Surrogate-model predictions

Y3Al5O12 (space group Ia-3d), Cd migration by the interstitial mechanism, garnet, charge +2; ML-predicted r2SCAN; rate-limiting migration barrier: 0.66 eV